Estimates, from a fitted model

Columns: ML-estimated static dielectric constant ε_s; ML-estimated energy gap [eV]; ML-estimated Debye temperature Θ_D [K]; ML-estimated highest phonon frequency [cm^-1]; ML-estimated modulus of compression [GPa]
Er0.5Ca0.5MnO3 is 23.6, 1.3, 530, 700, 176
BiGaS₃ is 22.8, 1.8, 220, 390, 35.9
Ni3MoO6 is 12.4, 2.1, 490, 790, 161
NdKSb₂O₇ is 14.6, 3.9, 450, 820, 121
DySbO₃ is 13.1, 3.3, 290, 700, 69
CeGeTaO₆ is 25.4, 3.1, 430, 860, 143
orthorhombic Ba₀.₉₉₉Ca₀.₀₀₁TeO₃ (#62) is 12.2, 3.6, 250, 720, 44.2
PbSn0.3Ti0.7O3 is 408, 3.6, 300, 770, 88